| Formula | Symmetry | System | Theory | Remark | Result |
|---|---|---|---|---|---|
| AuSn deposited on gallium nitride (000-1) | - | - | ML-r2SCAN | - | interface energy 1.31 J/m² |
| calcium dialuminate (CaAl4O7) | C2/c, #15 | La-on-Ca substitution, optimal growth conditions for forming the defect | ML-r2SCAN with HSE06 band edges | further charges may be stable | formation energy with Fermi level in mid gap -1.01 eV |
| AgIrLa2(210) surface | Pnma, #62 | - | ML-r2SCAN | - | surface energy 0.82 J/m² |
| amorphous W35Co48Te17 | - | - | ML-r2SCAN | a learned potential made the glass | formation energy 0.27 eV/atom |
| iron diselenide (101)/tellurium(10-10) heterostructure | - | - | ML-r2SCAN+rVV10 with HSE06 band edges | - | valence offset (film less substrate) -0.59 eV |
| PtSnSe | Pca21 | Br on Se's site | ML-r2SCAN with HSE06 band edges | further charges may be stable | transition level above valence band (+1/0) 0.61 eV |
| double perovskite TaLa2LiO6 | - | Ta_La + La_Ta antisite pair, charge: 0 | ML-r2SCAN | - | energy to exchange two nearby atoms 3.49 eV |
| In3Ti gate electrode on hafnium oxide | - | - | ML-r2SCAN | a learned potential made the glass | unrelaxed work of separation 0.99 J/m² |
| Sc4TeSeO12 | R3m | N on O's site | ML-r2SCAN with HSE06 band edges | further charges may be stable | transition level above valence band (0/-1) 2.06 eV |
| barium trisulfide (BaS3) | P-42_1m, #113 | Cl-on-S substitution | ML-HSE06 | further charges may be stable | transition level above valence band (+1/0) 0.58 eV |
| amorphous 63.9B2O3·21.3MgO·14.8BaO | - | - | ML-r2SCAN+rVV10 | a learned potential made the glass | formation energy -2.69 eV/atom |
| TlCsTe(101) surface | P4/nmm, #129 | - | ML-r2SCAN+rVV10 | - | ionization energy 3.44 eV |
| TiV2MoO10 | P4/n | - | ML-r2SCAN+rVV10 | - | bulk modulus 45.6 GPa |
| VOF2 | Cc | - | ML-r2SCAN+U and HSE06 | - | static dielectric constant 10.0 |
| Si0.15625Ge0.84375–Si0.75Ge0.25 heterointerface (substrate: Ge(001)) | - | - | ML-HSE06 with spin–orbit coupling | this method failed a lab check | hole barrier from the first layer into the second 0.30 eV |
| SnZnCu6(010) surface | Cmcm, #63 | - | ML-r2SCAN | - | surface energy 1.11 J/m² |
| BaCuScTe2O | Cmcm | Cu migration by the interstitial mechanism, charge: 1, path: the easiest | ML-r2SCAN+rVV10 on a learned potential's paths | - | migration barrier 0.28 eV |
| amorphous 67.5TiO2·24.8Ta2O5·5.1ZrO2·2.5Al2O3 | - | - | ML-r2SCAN+rVV10 | a learned potential made the glass | density 5.71 g/cm³ |
| amorphous 52.5B2O3·33.3MgO·14.2Al2O3 | - | - | ML-r2SCAN+rVV10 | a learned potential made the glass | Young's modulus 64 GPa |
| K in an hcp Co matrix (T = 600 K) | - | - | ML-r2SCAN | - | free energy of segregation to grain boundaries -1.75 eV |
| Tl2LiRb3Cl6 | C2/m, #12 | - | ML-HSE06 | - | predicted band gap 4.70 eV |
| Ag2CdSiTe2S2 | C2 | - | ML-r2SCAN | - | electronic permittivity by r2SCAN 7.50 |
| half-Heusler PtHoSb(110) surface | - | from the bulk band edges | ML-r2SCAN | 4f levels left out | ionization energy 3.72 eV |
| Ba5Sr2O9 | P-1, #2 | F-on-Ba substitution | ML-r2SCAN with HSE06 band edges | further charges may be stable | transition level above valence band (0/-1) 0.90 eV |